Surrogate-model predictions

When Pd interstitial migration in indium phosphide (InP) (space group F-43m, no. 216) (zinc-blende, charge state +2) is calculated with surrogate HSE, the migration barrier is 0.88 eV. When interstitial C next to interstitial Li in zinc-blende GaAs (space group F-43m) is calculated with ML-estimated HSE (remark: shallow levels aren't counted), the ε(1+/0) − E_v is 0.74 eV. When a pair made of the Co interstitial and the C interstitial in diamond cubic silicon is calculated with ML-predicted HSE, the pair binding energy ((C_i–Co_i)^• formed from C_i^× + Co_i^•, positive if bound) is 0.99 eV. We ran surrogate HSE on C interstitial migration in germanium dioxide (GeO2) (space group P3121, no. 152) (α-quartz, charge state +2) and found that its migration barrier is 1.26 eV.